This document contains no calculations or measurements, only machine-learned estimates of what each named method would give. Some random noise has been added.

The pair binding energy (neutral pair from neutral constituents, energy released on pairing) obtained with ML-predicted HSE for interstitial Ru paired with substitutional N in Ge (germanium) is 1.7 eV.
For the pair binding energy (neutral defects, positive if bound) of Li on Ge's site next to N on Si's site in zinc-blende SiGe (F-43m, an ordered alloy), ML-predicted HSE yields 2.61 eV.
ML-predicted HSE predicts the pairing energy (positive = bound) for neutral defects for Be on Al's site next to Mo on Al's site in α-Al2O3 (R-3c) to be about 2.2 eV.
Evaluating the relaxed separation work for a layer of magnesium(0001) on a substrate of Hf-terminated strontium hafnate (101) with 9.8 atoms/nm² of carbon sandwiched between them (remark: this method failed a lab check: a work of adhesion's change between two substrates) with ML-predicted r2SCAN+rVV10 gives 0.8 J/m2.
Our ML-predicted HSE estimate of the association energy (energy released on pairing, with all species neutral) for a single nitrogen atom replacing Se in the first coordination shell of the Ru_W substitutional defect in monolayer tungsten diselenide is 0.92 eV.
We report the ML-predicted r²SCAN work of adhesion (energy per area to part the interface into relaxed surfaces, leaving the impurity where the energy is lower) for molybdenum(110) on lanthanum scandate (100) with a sheet density of 9.8e14 carbon atoms per cm² trapped beneath the film (remark: not checked against measurements) as 0.70 J/m2.
The interstitial trapping energy for a single carbon interstitial bound to a vacancy decorated with one N on adjacent substitutional sites in germanium (Ge) (remark: all defects neutral), according to ML-predicted HSE, is 3.94 eV.
Modelling Znᵢ–Nb_Si in sinoite (disilicon dinitride oxide) with ML-predicted HSE, one finds that the complex binding energy (neutral pair from neutral constituents, energy cost of separating the pair) is 1.5 eV.
With exchange and correlation described by ML-predicted r2SCAN+rVV10, the work of separation (relaxed separated slabs minus the joined interface, per unit area, with the impurity on its preferred side) for the cerium(111)/PtCoO2(11-20) interface after the addition of 12.7 atoms of boron per square nanometre (remark: this method has passed no lab check, and failed one on pairs that react) is about 3.83 J/m2.
Note on the indium(101)/tetragonal zirconia-type hafnium oxide (101) junction incorporating 13.4 chlorine atoms per square nanometre (remark: this method failed a lab check: a work of adhesion's change between two substrates): work of separation (relaxed separated slabs minus the joined interface, per unit area, with the impurity on its preferred side) with ML-predicted r2SCAN+rVV10 is 0.2 J/m2.
In this work, the interfacial work of separation for an interface holding oxygen impurities at 5.3e14 cm⁻² between rhodium(001) and scandium phosphate (100) (remark: not checked against measurements) at the ML-predicted r²SCAN level is 0.41 J/m2.
For the pairing energy for neutral defects (energy released on pairing) of a nearest-neighbor C_i–Zn_i pair in gallium arsenide GaAs, ML-predicted HSE yields 1.9 eV.
Evaluating the film-substrate work of separation (including relaxation, with the impurity remaining on the surface where it is more stable) for platinum(001) deposited over hydrogen at 5.8 atoms per nm² on PtCoO2(01-12) (remark: this method has passed no lab check, and failed one on pairs that react) with ML-predicted r2SCAN+rVV10 gives about 1.92 J/m2.
